formula; symmetry; system; method; migration barrier [eV]
Ca2Si7O16; P-4b2; calcium vacancy diffusion, ion charge: 2, path: the easiest; ML-r2SCAN on a learned potential's paths; 1.77
BiSbTe3; P2/m; Te migration by the interstitial mechanism, path: the easiest; ML-r2SCAN+rVV10 on a learned potential's paths; 0.29
Na2Al2Se3S; C2; sodium vacancy diffusion, ion charge: 2, path: the easiest; ML-r2SCAN+rVV10 on a learned potential's paths; 0.30
ZrTeS2; P21/m; interstitial zirconium diffusion, ion charge: 1, path: the easiest; ML-HSE06 on a learned potential's paths; 1.39